ML estimates for known or invented materials

Calculations on orthorhombic TiScNi (space group Fddd) with ML-r²SCAN yield a highest plasma frequency of 2.15 eV.

Calculations on rhombohedral AmV₃Mg₈ (space group R3̄m) with ML-r2SCAN+rVV10 yield a highest plasma frequency of 2.41 eV.

With ML-r²SCAN, we obtain for UCoSb (space group P-62m) a highest plasma frequency of 1.94 eV.

With ML-r²SCAN, we obtain for tetragonal YRh₄RuGa₂ (space group P4/mmm) a highest plasma frequency of 2.47 eV.

Calculations on orthorhombic Sc₅MgPd₆ (space group Immm) with ML-r²SCAN yield a highest plasma frequency of 5.51 eV.

With ML-r²SCAN, we obtain for tetragonal TaIr₄Pd₅ (space group P4/mmm) a highest plasma frequency of 6.40 eV.

With ML-r²SCAN, we obtain for trigonal Pt₃InSn₅ (space group P312) a highest plasma frequency of 4.96 eV.

With ML-r²SCAN, we obtain for RhPdGaAl (space group P4mm) a highest plasma frequency of 6.42 eV.

With ML-r²SCAN, we obtain for rhombohedral Se₃Fe₆Co₂Ni (space group R3̄m) a highest plasma frequency of 3.26 eV.

Calculations on orthorhombic Co₃Cu₅ (space group Pca2₁) with ML-r²SCAN yield a highest plasma frequency of 6.29 eV.

Calculations on ZrTi3Ge7Rh2 (space group P4mm) with ML-r²SCAN yield a highest plasma frequency of 3.67 eV.

With ML-r²SCAN, we obtain for hexagonal Zr₃CuAl₃Sn₂ (space group P6̄2m) a highest plasma frequency of 1.64 eV.